Estimates for ideal, clean interfaces

* Fm-3m Ir(110) on Pnma TiSi(001): ML-estimated r2SCAN+rVV10 work per unit area to separate the interface into two free surfaces 4.71 J m⁻²
* BaTiO3(100) [P4mm] on top of BaZrO3(110) [Pm-3m]: ML-estimated r2SCAN+rVV10 work per unit area to separate the interface into two free surfaces 1.98 J m⁻²
* Ba3As2O8(01-12) [R-3m] on top of LaRhO3(001) [Pnma]: ML-estimated r2SCAN+rVV10 work per unit area to separate the interface into two free surfaces 1.4 J m⁻²
* LiGa(110) [Fd-3m] on top of BaBiO3(10-1) [C2/m]: ML-estimated r2SCAN+rVV10 (remark: this method failed a lab check: work of separation) work per unit area to separate the interface into two free surfaces 2.71 J m⁻²
* Ta2GaC(0001) [P6_3/mmc] on top of V(111) [Im-3m]: ML-estimated r2SCAN+rVV10 work per unit area to separate the interface into two free surfaces 4.71 J m⁻²
* P6/mmm AlB2(0001) on F-43m GaAs(111)B: ML-estimated r2SCAN+rVV10 (remark: this method failed a lab check: work of separation) work per unit area to separate the interface into two free surfaces 1.43 J m⁻²
* PrHg(111) [Pm-3m] on top of Ag2SiO3(001) [P2_12_12_1]: ML-estimated r2SCAN+rVV10 (remark: this method failed a lab check: work of separation) work per unit area to separate the interface into two free surfaces 2.84 J m⁻²
* FePt(100) [P4/mmm] on top of SrNbO3(010) [Pnma]: ML-estimated r2SCAN+rVV10 work per unit area to separate the interface into two free surfaces 3.48 J m⁻²
* MgAl2Se4(0001) [R-3m] on top of Ca2Si(011) [Pnma]: ML-estimated r2SCAN+rVV10 work per unit area to separate the interface into two free surfaces 0.44 J m⁻²
* Co(100) [Fm-3m] on top of SmRh(110) [Pm-3m]: ML-estimated r2SCAN+rVV10 work per unit area to separate the interface into two free surfaces 3.28 J m⁻²
* P42/mnm RuO2(110) on Pm-3m TmIn3(110): ML-estimated r2SCAN+rVV10 work per unit area to separate the interface into two free surfaces 3.2 J m⁻²
* Ta3Al2C(100) [P4_132] on top of BaNiF6(10-10) [R-3m]: ML-estimated r2SCAN+rVV10 (remark: this method failed a lab check: work of separation) work per unit area to separate the interface into two free surfaces 4.02 J m⁻²
* P6/mmm ThNi2(10-10) on P-3m1 SrMg2Sb2(0001): ML-estimated r2SCAN+rVV10 (remark: this method failed a lab check: work of separation) work per unit area to separate the interface into two free surfaces 2.09 J m⁻²
* NiMnSb(100) [F-43m] on top of Mo3Si(110) [Pm-3n]: ML-estimated r2SCAN+rVV10 work per unit area to separate the interface into two free surfaces 4.18 J m⁻²
* Pm-3m TbZn(111) on P-3m1 Er2O2Se(0001): ML-estimated r2SCAN+rVV10 (remark: this method failed a lab check: work of separation) work per unit area to separate the interface into two free surfaces 1.84 J m⁻²
* Pm-3m LaPb3(110) on F-43m BeS(100): ML-estimated r2SCAN+rVV10 (remark: this method failed a lab check: work of separation) work per unit area to separate the interface into two free surfaces 1.03 J m⁻²